Estimates for ideal, clean interfaces

ML-r2SCAN+rVV10 gives Pm-3m RuAl(100) on P63/mmc K3Sb(0001) (remark: this method failed a lab check: work of separation) an ideal work of separation (W$_{sep}$) of 1.6 J/m^2. ML-r2SCAN+rVV10 predicts that orthorhombic MoP$_{2}$(010)/trigonal CdAs$_{2}$O$_{6}$(10-10) (remark: this method failed a lab check: work of separation) has an ideal work of separation (W$_{sep}$) of 2 J/m^2. ML-r2SCAN+rVV10 predicts that W(110) on RuB2(210) (ruthenium diboride structure) (remark: this method has passed no lab check, and failed one on pairs that react) has a separation work of 4.8 J/m^2. ML-r2SCAN+rVV10 gives β-Mn-type Mo$_{3}$Al$_{2}$C(110)/hexagonal NiAs(10-10) an ideal work of separation (W$_{sep}$) of 2.8 J/m^2. ML-r2SCAN+rVV10 predicts that 1:2 ordered perovskite Ba$_{3}$MgNb$_{2}$O$_{9}$(11-20)/rhombohedral BaTiF$_{6}$(01-12) has an ideal work of separation (W$_{sep}$) of 1.6 J/m^2. ML-r2SCAN+rVV10 gives Sn(100) on Sn-ended SrSnO3(010) (orthorhombic perovskite structure) (remark: this method failed a lab check: a work of adhesion's change between two substrates) a separation work of 1.1 J/m^2. ML-r2SCAN+rVV10 predicts that orthorhombic YSi(010)/Mn5Si3-type Y$_{5}$Si$_{3}$(0001) has an ideal work of separation (W$_{sep}$) of 1.9 J/m^2. ML-r2SCAN+rVV10 predicts that monoclinic CuAl(10-1)/tetragonal MoSi$_{2}$(101) has an ideal work of separation (W$_{sep}$) of 3 J/m^2.